Machine-learning estimates, not calculations

{"compound": "Th(111) [Fm-3m] deposited on Ti2AlN(0001) [P6_3/mmc]", "method": "ML-predicted r2SCAN+rVV10", "work of separation [J/m²]": 3.23}
{"compound": "Sb(0001) [R-3m] deposited on BaAl2O4(0001) [P6_322]", "method": "ML-predicted r2SCAN+rVV10", "remark": "this method failed a lab check: work of separation", "work of separation [J/m²]": 0.45}
{"compound": "In(001) [I4/mmm] deposited on Y2C(0001) [R-3m]", "method": "ML-predicted r2SCAN+rVV10", "work of separation [J/m²]": 2.19}
{"compound": "PtCoO2(01-12) [R-3m] deposited on Zn2SnO4(100) [Imma] [spinel (110)]", "method": "ML-predicted r2SCAN+rVV10", "remark": "this method failed a lab check: work of separation", "work of separation [J/m²]": 1.5}